# Learned estimates of DFT results

ML-r2SCAN+rVV10 run on bilayer Lu2PBr2 (remark: this method failed a lab check) finished: interlayer separation energy = 0.237 J m-2
ML-r2SCAN+rVV10 run on 2L-TaNi₂Se₃ (remark: this method failed a lab check) finished: interlayer separation energy = 0.343 J m-2
ML-r2SCAN+rVV10 run on 2L-LaBiTe₃ (remark: this method failed a lab check) finished: interlayer separation energy = 0.282 J m-2
ML-r2SCAN+rVV10 run on 2L-SiH (remark: this method failed a lab check) finished: interlayer separation energy = 0.155 J m-2
ML-r2SCAN+rVV10 run on 2L-NbTe₃ (remark: this method failed a lab check) finished: interlayer separation energy = 0.409 J m-2
ML-r2SCAN+rVV10 run on bilayer ZrNbS4 (remark: this method failed a lab check) finished: interlayer separation energy = 0.328 J m-2
ML-r2SCAN+rVV10 run on bilayer PbBr4 (remark: this method failed a lab check) finished: interlayer separation energy = 0.205 J m-2
ML-r2SCAN+rVV10 run on 2L-ThNCl (remark: this method failed a lab check) finished: interlayer separation energy = 0.422 J m-2
ML-r2SCAN+rVV10 run on 2L-NbRhTe₄ (remark: this method failed a lab check) finished: interlayer separation energy = 0.367 J m-2
ML-r2SCAN+rVV10 run on 2L-FeCl₃ (remark: this method failed a lab check) finished: interlayer separation energy = 0.192 J m-2
ML-r2SCAN+rVV10 run on bilayer NiC4N2H8O4 (remark: this method failed a lab check) finished: interlayer separation energy = 0.549 J m-2
ML-r2SCAN+rVV10 run on 2L-Au₂S (remark: this method failed a lab check) finished: interlayer separation energy = 0.357 J m-2
ML-r2SCAN+rVV10 run on 2L-GaTe (remark: this method failed a lab check) finished: interlayer separation energy = 0.232 J m-2
ML-r2SCAN+rVV10 run on 2L-MgGa₂Se₄ (remark: this method failed a lab check) finished: interlayer separation energy = 0.246 J m-2
ML-r2SCAN+rVV10 run on 2L-NbTeI₂ (remark: this method failed a lab check) finished: interlayer separation energy = 0.262 J m-2
ML-r2SCAN+rVV10 run on 2L-InGeS₃ (remark: this method failed a lab check) finished: interlayer separation energy = 0.247 J m-2
ML-r2SCAN+rVV10 run on 2L-HoSe₃ (remark: this method failed a lab check) finished: interlayer separation energy = 0.387 J m-2
ML-r2SCAN+rVV10 run on 2L-SrIn₂Se₄ (remark: this method failed a lab check) finished: interlayer separation energy = 0.286 J m-2
ML-r2SCAN+rVV10 run on two-layer NbTe₂ (bulk space group 160) (remark: this method failed a lab check) finished: interlayer separation energy = 0.452 J m-2
ML-r2SCAN+rVV10 run on 2L-FeSnF₄ (remark: this method failed a lab check) finished: interlayer separation energy = 0.364 J m-2
ML-r2SCAN+rVV10 run on 2L-Ta₂Se₃ (remark: this method failed a lab check) finished: interlayer separation energy = 0.356 J m-2
ML-r2SCAN+rVV10 run on bilayer VPtTe5 (remark: this method failed a lab check) finished: interlayer separation energy = 0.379 J m-2
ML-r2SCAN+rVV10 run on 2L-HfReS₆ (remark: this method failed a lab check) finished: interlayer separation energy = 0.317 J m-2
ML-r2SCAN+rVV10 run on 2L-YBr₃ (remark: this method failed a lab check) finished: interlayer separation energy = 0.160 J m-2